Estimated by a model fitted to DFT

HfB2 (10-11) deposited on Bi2O2Te (103) was studied in estimated r²SCAN+rVV10 (remark: this method failed a lab check: work of separation), where its separation work equals 1.97 J m-2.